Estimates, from a fitted model

For each compound: ML-estimated lattice constant [Å]; ML-estimated thermal conductivity k [W/(m K)]
KGdO2 [R-3m] = 3.533 4.8
Pd3S [Pm-3m] = 5.250 8
LiBrF6 [R-3] = 6.47 1.3
Zr0.07Pt0.93 [Fm-3m] = 6.83 32
La0.12Y0.88 [R-3m] = 4.565 9
Al0.01In0.99Sb4Te7 [P-3m1] = 4.259 0.60
InCa3Se4Cl [I4/mcm] = 8.98 1.0
N2H8SbCl6 [I4_1/amd] = 9.16 0.9
SnRb2H6 [Fm-3m] = 8.83 1.5
ScHO [P4/nmm] = 3.857 9
elpasolite YNaK2F6 = 8.82 2.0
TlErTe2 [R-3m] = 4.394 1.0
Ca0.0128Sr0.0723Pb0.516Cd0.398F2 [Fm-3m] = 5.818 0.8
L21 Co2TaSi = 5.702 18
MoRb2F6 [Fm-3m] = 7.13 1.7
As3CeMn3Na3O15 [P6_3/m] = 10.20 2.7
Ge3Sc4S12 [I-43d] = 9.95 2.4
Ce3Ge0.1Si1.9Ni6 [Im-3m] = 8.59 3.0
AgCo0.9Cu0.1I2.058 [P6_3/mmc] = 5.761 0.68
Cs3AlF7 [P4/mbm] = 8.55 1.0
Zn2La2SiO7 [P-42_1m] = 7.80 2.0
K10BrN3 [P-6m2] = 6.54 1.3
Fe2.44Ti0.56O4 [Fd-3m] = 7.80 3.7
CdIn2Hg4Te8 [F-43m] = 8.08 0.65
TmMgSi [P-62m] = 6.56 12
ScBiSeO6 [P-31c] = 5.020 3.1
Zn0.29Cd0.71S [P6_3mc] = 4.085 5.7
BaFe2As1.2P0.8 [I4/mmm] = 3.943 2.8
MgHo2Si2 [P4/mbm] = 7.21 17
WCrEu3O6Se3 [P6_3/m] = 5.985 2.4
La0.0081Ti0.954V0.1269Cr1.911 [Fd-3m] = 7.52 31
MgH1.79F0.21 [P4_2/mnm] = 4.759 7.7